| Formula | Symmetry | Theory | Mean sound speed [km/s] |
|---|---|---|---|
| Gd3CdAlS7 | P63 | ML-r2SCAN meta-GGA | 2.80 |